These calculated values have been blurred a little, so none is exact

Task: estimate the approximate HSE06 result for a nearest-neighbor pair of a lithium interstitial and lutetium on the hafnium site in monoclinic HfO2 [P21/c].
Answer: stabilization energy of the pair in Lu_Hf(0) + Li_i(+1) → Lu_Hf–Li_i(+1) -0.08 eV

Q: What does approximate HSE06 give for As at a Si site next to P substituting for Si in alpha-quartz SiO2 [P3221] (remark: the host may rearrange around As_Si–P_Si(0); the host may rearrange around As_Si–P_Si(-2))?
A: The ε(0/-2) − E_V is 6.5 eV.